{"formula": "SrGa₂Ge₂O₈", "sg": "P2₁/c", "case": "Al_Ge defect", "xc": "ML-r2SCAN with HSE06 band edges", "remark": "further charges may be stable", "charge-state transition level (0/-1) referenced to the VBM [eV]": 2.0}
{"formula": "ordered Sr₀.₅Ca₀.₅O", "sg": "I4̄2d", "xc": "ML-r2SCAN meta-GGA", "estimated band gap [eV]": 3.3}
{"formula": "Ca₉YMo₈O₁₆F₄", "sg": "Cmmm", "xc": "ML-r2SCAN+rVV10", "estimated band gap [eV]": 0.0}
{"formula": "a-Bi₂₈Ge₄₀S₃₂ (at.%)", "xc": "ML-r2SCAN+rVV10", "remark": "a learned potential made the glass", "formation energy per atom (E_form) [eV atom⁻¹]": -0.1}